Properties predicted by machine learning for known or invented materials.

| Compound | Symmetry | System | Functional | Surface energy per unit area [J/m2] |
|---|---|---|---|---|
| Y₅AlO₉ | P3̄ | (0001) surface | ML-r²SCAN+rVV10 | 1.3 |